Estimated by a model fitted to DFT

## calcium stannate (010) (Pnma) on top of strontium fluoride (110) (Fm-3m)
ML-estimated r²SCAN+rVV10 results
ideal work of separation: 0.93 J m-2

## Zr5Si3(0001) (P6_3/mcm) on top of bismuth trifluoride (101) (Pnma)
ML-estimated r²SCAN+rVV10 results
remark: this method failed a lab check: work of separation
ideal work of separation: 3.11 J m-2

## Im-3m Cr(100) on Pm-3m RuAl(111)
ML-estimated r²SCAN+rVV10 results
ideal work of separation: 4.93 J m-2

## BaAg2(011) (Imma) on top of tantalum dioxide (101) (P4_2/mnm)
ML-estimated r²SCAN+rVV10 results
ideal work of separation: 0.98 J m-2

## cobalt aluminide (110)/Mo-terminated strontium molybdate(IV) (001)
ML-estimated r²SCAN+rVV10 results
remark: this method has passed no lab check, and failed one on pairs that react
ideal work of separation: 2.22 J m-2

## titanium trisulfide (001) (P2_1/m) on top of barium ditelluride (112) (I4/mcm)
ML-estimated r²SCAN+rVV10 results
ideal work of separation: 0.37 J m-2

## copper dialuminide (211) (I4/mcm) on top of sodium(100) (Im-3m)
ML-estimated r²SCAN+rVV10 results
ideal work of separation: 1.11 J m-2

## gallium(100) (Cmce) on top of ditantalum nitride (0001) (P-31m)
ML-estimated r²SCAN+rVV10 results
ideal work of separation: 3.73 J m-2